formula & theory & remark & mass density [g/cm³] \\
\hline
amorphous W62Cu30Al8 & ML-r²SCAN & a learned potential made the glass & 15.3 \\
amorphous Ge58S42 (at.%) & ML-r2SCAN+rVV10 & a learned potential made the glass & 3.9 \\
amorphous Al70La20Ti10 oxide & ML-r2SCAN+rVV10 & a learned potential made the glass & 4.1 \\
amorphous (ZnO)0.751(Ga2O3)0.127(WO3)0.092(In2O3)0.029 & ML-r2SCAN+rVV10 & a learned potential made the glass & 5.8 \\
amorphous B52Te48 (at.%) & ML-r2SCAN+rVV10 & a learned potential made the glass & 4.9 \\
amorphous As32Sb36Se32 (at.%) & ML-r2SCAN+rVV10 & a learned potential made the glass & 5.3 \\
amorphous (ZnO)0.564(SnO2)0.226(GeO2)0.185(In2O3)0.026 & ML-r2SCAN+rVV10 & a learned potential made the glass & 5.7 \\
amorphous (B2O3)0.348(Al2O3)0.209(Na2O)0.183(CaO)0.261 & ML-r2SCAN+rVV10 & a learned potential made the glass & 2.5 \\
amorphous Hf54Nb28Y18 oxide & ML-r2SCAN+rVV10 & a learned potential made the glass & 7.3 \\
amorphous Si0.64Zn0.36O0.769N0.58 & ML-r2SCAN+rVV10 & a learned potential made the glass & 3.5 \\
amorphous Si71B14P8Li7 oxide & ML-r2SCAN+rVV10 & a learned potential made the glass & 2.2 \\
amorphous (Ta2O5)0.532(BaO)0.413(Bi2O3)0.056 & ML-r2SCAN+rVV10 & a learned potential made the glass & 7.2 \\
amorphous Ga13Te87 (at.%) & ML-r2SCAN+rVV10 & a learned potential made the glass & 5.6 \\
amorphous Ga34Al12Se36S18 (at.%) & ML-r2SCAN+rVV10 & a learned potential made the glass & 4.2 \\
amorphous Al44Si39N17 oxide & ML-r2SCAN+rVV10 & a learned potential made the glass & 2.7 \\
amorphous (Ga2O3)0.61(B2O3)0.26(P2O5)0.13 & ML-r2SCAN+rVV10 & a learned potential made the glass & 3.9 \\